Output of a DFT surrogate for possibly hypothetical materials (not first-principles results).

β-(AlxGa1−x)2O3 (x = 0.25)/β-AlxIn1−xGaO3 (x = 0.75) heterostructure (substrate: β-Al0.25Ga1.75O3(001)) / an ML model of a dielectric-dependent hybrid + SOC (remark: this method failed a lab check) / hole barrier from the first layer into the second: 0.0 eV
CrTi2F9 (C2, monoclinic) / ML-r2SCAN+U and HSE06 / electronic permittivity: 2.4
In3BrF2 (Pn-3m, cubic) / ML-r2SCAN+rVV10 / hole mass: 0.7 m_e
VTe2/ZrSe3 monolayer junction / ML-r2SCAN+rVV10 / unrelaxed work of separation: 0.3 J/m²